Machine-learning estimates, not calculations

{"formula": "Fm-3m Ir(111) on P6/mmm NbB2(10-11)", "xc": "surrogate r2SCAN+rVV10", "work of separation (WoS) [J m⁻²]": 4.2}
{"formula": "Pnma PtSi(101) on Pnma Ru2Si(100)", "xc": "surrogate r2SCAN+rVV10", "work of separation (WoS) [J m⁻²]": 4}
{"formula": "tetragonal Ba4Sb2O (101) deposited on cubic Rb2S (111)", "xc": "surrogate r2SCAN+rVV10", "work of separation (WoS) [J m⁻²]": 0.5}
{"formula": "tetragonal WB (001) deposited on rock-salt LiF (100)", "xc": "surrogate r2SCAN+rVV10", "remark": "this method failed a lab check: work of separation", "work of separation (WoS) [J m⁻²]": 0.3}
{"formula": "bcc Nb (110) deposited on trirutile MgTa2O6 (101)", "xc": "surrogate r2SCAN+rVV10", "remark": "this method failed a lab check: work of separation", "work of separation (WoS) [J m⁻²]": 2}
{"formula": "cubic BaS (100) deposited on orthorhombic RuAs2 (101)", "xc": "surrogate r2SCAN+rVV10", "work of separation (WoS) [J m⁻²]": 0.8}
{"formula": "orthorhombic ZrGe2 (010) deposited on cubic PbTiO3 (100)", "xc": "surrogate r2SCAN+rVV10", "remark": "this method failed a lab check: work of separation", "work of separation (WoS) [J m⁻²]": 2.6}
{"formula": "α-Ti3SiC2 (0001) deposited on orthorhombic Cu3Ge (001)", "xc": "surrogate r2SCAN+rVV10", "work of separation (WoS) [J m⁻²]": 4}
{"formula": "P63/mmc Ti(10-11) on Im-3m Cs(110)", "xc": "surrogate r2SCAN+rVV10", "work of separation (WoS) [J m⁻²]": 0.8}
{"formula": "monoclinic CuAl (001) deposited on tetragonal BaTiO3 (100)", "xc": "surrogate r2SCAN+rVV10", "remark": "this method failed a lab check: work of separation", "work of separation (WoS) [J m⁻²]": 2.4}
{"formula": "cubic CoSi (110) deposited on tetragonal Ba2Nb5O9 (001)", "xc": "surrogate r2SCAN+rVV10", "work of separation (WoS) [J m⁻²]": 1.5}
{"formula": "cubic Pd3Sn (100) deposited on cubic ZrIr3 (100)", "xc": "surrogate r2SCAN+rVV10", "work of separation (WoS) [J m⁻²]": 5.3}
{"formula": "rhombohedral Ni3C (10-14) deposited on tetragonal TiGa3 (001)", "xc": "surrogate r2SCAN+rVV10", "work of separation (WoS) [J m⁻²]": 3.9}
{"formula": "cubic FeRh (111) deposited on L12 VIr3 (110)", "xc": "surrogate r2SCAN+rVV10", "work of separation (WoS) [J m⁻²]": 5.6}
{"formula": "L12 CuAu3 (110) deposited on orthorhombic Pb3O4 (100)", "xc": "surrogate r2SCAN+rVV10", "remark": "this method failed a lab check: work of separation", "work of separation (WoS) [J m⁻²]": 1.1}
{"formula": "P4/mmm BaNb4O6(001) on P213 CoSi(100)", "xc": "surrogate r2SCAN+rVV10", "work of separation (WoS) [J m⁻²]": 2.1}
{"formula": "P63/mmc Be(10-10) on Pnma Ir2Si(100)", "xc": "surrogate r2SCAN+rVV10", "work of separation (WoS) [J m⁻²]": 5}
{"formula": "cubic Ba3SnO (100) deposited on cubic ZrOS (110)", "xc": "surrogate r2SCAN+rVV10", "remark": "this method failed a lab check: work of separation", "work of separation (WoS) [J m⁻²]": 1.5}
{"formula": "hexagonal AlB2 (10-12) deposited on tetragonal Ga2Te5 (121)", "xc": "surrogate r2SCAN+rVV10", "remark": "this method failed a lab check: work of separation", "work of separation (WoS) [J m⁻²]": 1.1}
{"formula": "tetragonal MnPd (110) deposited on hexagonal WC (10-10)", "xc": "surrogate r2SCAN+rVV10", "work of separation (WoS) [J m⁻²]": 3.5}
{"formula": "tetragonal W2B (101) deposited on rhombohedral CdCN2 (01-12)", "xc": "surrogate r2SCAN+rVV10", "remark": "this method failed a lab check: work of separation", "work of separation (WoS) [J m⁻²]": 2.1}
{"formula": "rock-salt TbTe (100) deposited on hexagonal SrCuAs (0001)", "xc": "surrogate r2SCAN+rVV10", "remark": "this method failed a lab check: work of separation", "work of separation (WoS) [J m⁻²]": 0.6}
{"formula": "Pm-3m YbPd(111) on Fm-3m Co2FeAl(110)", "xc": "surrogate r2SCAN+rVV10", "work of separation (WoS) [J m⁻²]": 2.8}
{"formula": "C2/m Ga2O3(100) on P-3m1 SrZn2As2(10-11)", "xc": "surrogate r2SCAN+rVV10", "work of separation (WoS) [J m⁻²]": 0.6}